crystal; method; result
Ge/Al0.25Ga0.75As0.375Sb0.625, coherently strained to (110)-oriented In0.25Al0.75As; ML-HSE06+SOC; estimated bandgap of Al0.25Ga0.75As0.375Sb0.625 0.9 eV
In0.8125Ga0.1875P/Cd0.125Mg0.875Se, coherently strained to (001)-oriented GaSb; ML-HSE06+SOC; estimated bandgap of Cd0.125Mg0.875Se 2.9 eV
GaAs0.625Sb0.375/In0.125Al0.75Ga0.125As, coherently strained to (001)-oriented GaAs; ML-HSE06+SOC; estimated bandgap of In0.125Al0.75Ga0.125As 1.9 eV
In0.5625Al0.125Ga0.3125As/Zn0.4375Cd0.3125Mg0.25S0.375Se0.625, coherently strained to (110)-oriented InP; ML-HSE06+SOC; estimated bandgap of Zn0.4375Cd0.3125Mg0.25S0.375Se0.625 2.2 eV
Zn0.9375Mg0.0625Se/Si0.1875Ge0.6875Sn0.125, coherently strained to (001)-oriented GaAs; ML-HSE06+SOC; estimated bandgap of Si0.1875Ge0.6875Sn0.125 0.57 eV
Hg0.1875Zn0.8125Se/Zn0.1875Mg0.8125S, coherently strained to (001)-oriented InP; ML-HSE06+SOC; estimated bandgap of Zn0.1875Mg0.8125S 3.7 eV
Zn0.0625Cd0.9375S/In0.4375Al0.5625Sb on In0.5Ga0.5Sb(001); ML-HSE06+SOC; estimated bandgap of In0.4375Al0.5625Sb 1.1 eV
Si0.5625Ge0.34375Sn0.09375/Si0.21875Ge0.6875Sn0.09375, coherently strained to (001)-oriented Si0.15625Ge0.84375; ML-HSE06+SOC; estimated bandgap of Si0.21875Ge0.6875Sn0.09375 0.7 eV
Al0.1875Ga0.8125Sb/AlP on GaAs(001); ML-HSE06+SOC; estimated bandgap of AlP 1.9 eV
In0.5625Al0.4375P/Al0.8125Ga0.1875As, coherently strained to (110)-oriented GaP; ML-HSE06+SOC; estimated bandgap of Al0.8125Ga0.1875As 1.3 eV
In0.5625Al0.4375P/In0.0625Al0.625Ga0.3125As, coherently strained to (001)-oriented ZnSe; ML-HSE06+SOC; estimated bandgap of In0.0625Al0.625Ga0.3125As 1.9 eV
Si/In0.875Al0.125As0.1875P0.8125 on In0.4375Al0.5625P(001); ML-HSE06+SOC; estimated bandgap of In0.875Al0.125As0.1875P0.8125 1.4 eV